Estimated by a model fitted to DFT

{"formula": "hexagonal InN (10-10) with a cubic Ge (100) overlayer", "xc": "estimated r2SCAN+rVV10", "W_sep [J/m2]": 1.64}
{"formula": "I4/mmm SrGa4(101) on P63/mmc Sm(0001)", "xc": "estimated r2SCAN+rVV10", "W_sep [J/m2]": 2.24}
{"formula": "MAX-phase V2GaC (10-10) with a monoclinic CuAl (11-2) overlayer", "xc": "estimated r2SCAN+rVV10", "W_sep [J/m2]": 2.44}
{"formula": "C15 LuIr2 (110) with a fcc Ag (111) overlayer", "xc": "estimated r2SCAN+rVV10", "W_sep [J/m2]": 2.68}